Estimated by a model fitted to DFT

Within ML-estimated r²SCAN+rVV10, R-3m La2GeI2(0001) on R-3m YOF(0001) is found to have an ideal work of separation of 0.2 J/m².

Within ML-estimated r²SCAN+rVV10, face-centered cubic Pd (110)/rhombohedral RbLaO2 (10-14) (remark: this method failed a lab check: work of separation) is found to have an ideal work of separation of 1.4 J/m².

Within ML-estimated r²SCAN+rVV10, NaCl-type ThSe (100)/SiC (100) [F-43m] (remark: this method failed a lab check: work of separation) is found to have an ideal work of separation of 3.9 J/m².

hexagonal Tc (0001)/face-centered cubic Ni (111) was studied in ML-estimated r²SCAN+rVV10, where its ideal work of separation equals 4.8 J/m².

cubic BaNbO3 (100)/cubic RuAl (100) was studied in ML-estimated r²SCAN+rVV10, where its ideal work of separation equals 4.6 J/m².

Within ML-estimated r²SCAN+rVV10, face-centered cubic Pt (111)/tetragonal V3B2 (100) is found to have an ideal work of separation of 5.8 J/m².

tetragonal PdHg (101)/orthorhombic CrB (021) was studied in ML-estimated r²SCAN+rVV10, where its ideal work of separation equals 3.1 J/m².

I4/mmm TiH2(112) on P63/mmc MnAs(10-10) was studied in ML-estimated r²SCAN+rVV10, where its ideal work of separation equals 1.6 J/m².

Im-3m Fe(111) on Pm-3n Nb3Ge(111) was studied in ML-estimated r²SCAN+rVV10, where its ideal work of separation equals 5 J/m².

Within ML-estimated r²SCAN+rVV10, orthorhombic Pt3Ge2 (101)/fluorite-type PtIn2 (111) is found to have an ideal work of separation of 1.7 J/m².

Within ML-estimated r²SCAN+rVV10, Fm-3m Ac(110) on P6422 TaSi2(10-10) is found to have an ideal work of separation of 2.5 J/m².

Within ML-estimated r²SCAN+rVV10, tetragonal Ta2Si (101)/tetragonal Nb21S8 (110) is found to have an ideal work of separation of 4.4 J/m².

Within ML-estimated r²SCAN+rVV10, P63/mmc Co(10-10) on Pmn21 Cu2HgSiSe4(110) (remark: this method failed a lab check: work of separation) is found to have an ideal work of separation of 1.6 J/m².

Within ML-estimated r²SCAN+rVV10, rhombohedral AlF3 (01-12)/orthorhombic GeSe (100) is found to have an ideal work of separation of 0.2 J/m².

Within ML-estimated r²SCAN+rVV10, face-centered cubic Pt (111)/tetragonal Nb5Se4 (100) is found to have an ideal work of separation of 1.8 J/m².

Within ML-estimated r²SCAN+rVV10, trigonal BeF2 (10-10)/SiO2 (100) [P41212] is found to have an ideal work of separation of 2.2 J/m².

I41md NbP(001) on Fm-3m LuN(100) was studied in ML-estimated r²SCAN+rVV10 (remark: this method failed a lab check: work of separation), where its ideal work of separation equals 4.2 J/m².

Within ML-estimated r²SCAN+rVV10, monoclinic Pt3Si (10-1)/bct Pa (101) is found to have an ideal work of separation of 5 J/m².

C11b TaNi2 (110)/orthorhombic ZrGe2 (010) was studied in ML-estimated r²SCAN+rVV10, where its ideal work of separation equals 3.7 J/m².

hexagonal Ru (0001)/tetragonal PdHg (101) was studied in ML-estimated r²SCAN+rVV10, where its ideal work of separation equals 3 J/m².

Pt3Sn (111)/ZnO (10−10) was studied in ML-estimated r²SCAN+rVV10 (remark: this method failed a lab check: a work of adhesion's change between two substrates), where its ideal work of separation equals 1.4 J/m².

CsCl-type PrMg (100)/hexagonal Zn (0001) was studied in ML-estimated r²SCAN+rVV10, where its ideal work of separation equals 2.1 J/m².

Within ML-estimated r²SCAN+rVV10, hexagonal Ru (10-11)/4H SiC (11-20) (remark: this method failed a lab check: work of separation) is found to have an ideal work of separation of 4.4 J/m².

Within ML-estimated r²SCAN+rVV10, AgMg (110)/V-terminated V3Si (001) (remark: this method has passed no lab check, and failed one on pairs that react) is found to have an ideal work of separation of 2.4 J/m².

Within ML-estimated r²SCAN+rVV10, cubic SrZrO3 (100)/trigonal BaZnO2 (01-12) is found to have an ideal work of separation of 1.7 J/m².

hcp Er (10-10)/cubic RbI (100) was studied in ML-estimated r²SCAN+rVV10 (remark: this method failed a lab check: work of separation), where its ideal work of separation equals 0.4 J/m².

Within ML-estimated r²SCAN+rVV10, tetragonal Hf2Si (001)/anti-K2NiF4-type Ca4Bi2O (001) (remark: this method failed a lab check: work of separation) is found to have an ideal work of separation of 1.6 J/m².

tetragonal CoPt (100)/rutile-type IrO2 (110) was studied in ML-estimated r²SCAN+rVV10, where its ideal work of separation equals 2.7 J/m².

orthorhombic Nb2B3 (010)/tetragonal CdZnTe2 (100) [zincblende (110)] was studied in ML-estimated r²SCAN+rVV10 (remark: this method failed a lab check: work of separation), where its ideal work of separation equals 1.9 J/m².

Within ML-estimated r²SCAN+rVV10, orthorhombic Y4C5 (110)/scheelite-type SrZnF4 (112) (remark: this method failed a lab check: work of separation) is found to have an ideal work of separation of 1.7 J/m².

Within ML-estimated r²SCAN+rVV10, hexagonal AlB2 (0001)/cubic LaRu2 (111) is found to have an ideal work of separation of 3.6 J/m².

Within ML-estimated r²SCAN+rVV10, rhombohedral RbDyS2 (11-20)/orthorhombic Li2PdO2 (001) is found to have an ideal work of separation of 0.6 J/m².